Surrogate-model predictions

1. P63/mmc AuSn(10-10)/I4/mmm Ba2ZnN2(110) stack: estimated r2SCAN+rVV10 (remark: this method failed a lab check: work of separation) work of separation W_sep 1.2 J/m2